{"compound": "monoclinic Bi2 Mn1 O13 Zr4", "space_group": "C2/c", "method": "ML-DFT-r2SCAN", "electronic contribution to the dielectric constant": 6.10}
{"compound": "tetragonal Ag2 F2 Pb1 Sc1 Te2", "space_group": "I-42d", "system": "S_F center", "method": "ML-r²SCAN with HSE06 band edges", "remark": "further charges may be stable", "acceptor level (0/1-) above Ev [eV]": 0.00}
{"compound": "PbFCl-type PbIF", "system": "Se_I center", "method": "ML-r²SCAN with HSE06 band edges", "remark": "further charges may be stable", "acceptor level (0/1-) above Ev [eV]": 0.72}
{"compound": "IrO2(100)/Cd2GeAs4(100) contact, lattice match 2", "method": "ML-r²SCAN+rVV10 with HSE06 band edges", "remark": "this method failed a lab check", "electron barrier height [eV]": 0.57}
{"compound": "GaAsSb (Sb content 68.75%)/InAlAs (In content 68.75%) heterojunction grown on GaSb(001)", "method": "ML-HSE06 with spin–orbit coupling", "remark": "this method failed a lab check", "valence band lineup (GaAs0.3125Sb0.6875 measured from In0.6875Al0.3125As) [eV]": 0.57}
{"compound": "PdS2 monolayer/NiAl(110)", "method": "ML-r²SCAN+rVV10 with HSE06 band edges", "remark": "this method failed a lab check", "electron barrier height [eV]": 0.77}
{"compound": "orthorhombic O3 Tb1 Tm1", "space_group": "Pnma", "method": "ML-PBE0", "static dielectric constant": 31.3}
{"compound": "amorphous Si51Y36Al13 oxynitride with 37% N", "method": "an ML model of a learned potential", "mass density [g/cm^3]": 3.80}
{"compound": "monoclinic La3 N5 W1", "space_group": "P21/c", "method": "ML-DFT-r2SCAN", "estimated energy band gap [eV]": 1.83}
{"compound": "monoclinic H1 In1 O4 Si1 Sr1", "space_group": "P21", "system": "v_H center", "method": "ML-r²SCAN with HSE06 band edges", "remark": "further charges may be stable", "acceptor level (0/1-) above Ev [eV]": 1.99}
{"compound": "orthorhombic Co3 Fe1 Hf1 Ni6 Zr2", "space_group": "Cmcm", "method": "ML-DFT-r2SCAN", "estimated energy band gap [eV]": 0.00}
{"compound": "monoclinic S2 Sb1", "space_group": "P21/c", "method": "ML-DFT-HSE06", "estimated energy band gap [eV]": 1.58}
{"compound": "triclinic Dy6 O36 Pr17 Sc1", "space_group": "P1", "method": "ML-DFT-HSE06", "remark": "4f levels left out", "estimated energy band gap [eV]": 5.41}
{"compound": "tetragonal Ba5 Ge3", "space_group": "P4/ncc", "method": "ML-DFT-r2SCAN", "estimated energy band gap [eV]": 0.00}
{"compound": "monoclinic Nb2 Si1 Te4", "space_group": "P21/c", "system": "N_Si center", "method": "ML-r²SCAN with HSE06 band edges", "remark": "further charges may be stable", "acceptor level (0/1-) above Ev [eV]": 0.21}
{"compound": "Pm-3m LaPd3(111) on Pnna GeAsSe(001)", "method": "ML-r²SCAN+rVV10 with HSE06 band edges", "remark": "this method failed a lab check", "electron barrier height [eV]": 0.97}